Estimated by a model fitted to DFT

Calculations on P4/mmm Sr2Nb5O9(001) on Pm-3m ScAl3(111) with surrogate r²SCAN+rVV10 yield an ideal work of separation (W$_{sep}$) of 1.37 J m⁻².

Calculations on a film of Pd$_4$S(100) [P$\bar{4}$2$_1$c] on Ru(10$\bar{1}$0) [P6$_3$/mmc] with surrogate r²SCAN+rVV10 yield an ideal work of separation (W$_{sep}$) of 4.1 J m⁻².

With surrogate r²SCAN+rVV10, we obtain for a film of Zr(0001) [P6$_3$/mmc] on Ir(110) [Fm$\bar{3}$m] an ideal work of separation (W$_{sep}$) of 6.52 J m⁻².

Calculations on a film of Zr$_5$Ge$_3$(0001) [P6$_3$/mcm] on Ag$_2$BaGeS$_4$(100) [I$\bar{4}$2m] with surrogate r²SCAN+rVV10 (remark: this method failed a lab check: work of separation) yield an ideal work of separation (W$_{sep}$) of 1.98 J m⁻².

Calculations on a film of TiSe(10$\bar{1}$0) [P6$_3$/mmc] on Zr$_9$S$_2$(001) [I4$_1$/amd] with surrogate r²SCAN+rVV10 yield an ideal work of separation (W$_{sep}$) of 2.42 J m⁻².

Calculations on a film of ScSe(100) [Fm$\bar{3}$m] on MoS$_2$(0001) [P6$_3$/mmc] with surrogate r²SCAN+rVV10 (remark: this method failed a lab check: work of separation) yield an ideal work of separation (W$_{sep}$) of 0.63 J m⁻².

With surrogate r²SCAN+rVV10, we obtain for a film of Ti$_3$Se$_4$(10$\bar{1}$0) [P6$_3$/m] on AgBr(111) [Fm$\bar{3}$m] (remark: this method failed a lab check: work of separation) an ideal work of separation (W$_{sep}$) of 1.06 J m⁻².

Calculations on R-3m SrSn2As2(0001) on P-3m1 CaCd2Sb2(0001) with surrogate r²SCAN+rVV10 (remark: this method failed a lab check: work of separation) yield an ideal work of separation (W$_{sep}$) of 0.46 J m⁻².

Calculations on P42/ncm AuI(001) on P3121 Se(10-10) with surrogate r²SCAN+rVV10 yield an ideal work of separation (W$_{sep}$) of 0.19 J m⁻².

With surrogate r²SCAN+rVV10, we obtain for a film of ZrO$_2$(001) [P4$_2$/nmc] on KF(100) [Fm$\bar{3}$m] an ideal work of separation (W$_{sep}$) of 0.74 J m⁻².

With surrogate r²SCAN+rVV10, we obtain for a film of Co$_2$Al$_9$(001) [P2$_1$/c] on PbF$_4$(001) [I4/mmm] (remark: this method failed a lab check: work of separation) an ideal work of separation (W$_{sep}$) of 7.53 J m⁻².

Calculations on a film of Ga(100) [Cmce] on Co(10$\bar{1}$1) [P6$_3$/mmc] with surrogate r²SCAN+rVV10 yield an ideal work of separation (W$_{sep}$) of 3.48 J m⁻².